Q: What does ML-r²SCAN+rVV10 give for tetragonal Br₂Cl₄IrRb₂ (I4/mmm, No. 139)?
A: The bulk modulus is 19.1 GPa.

Task: estimate the ML-r2SCAN meta-GGA result for orthorhombic CaCu₄Ge₃Mg₅ (Pmc2₁, No. 26).
Answer: energy of formation -0.25 eV/atom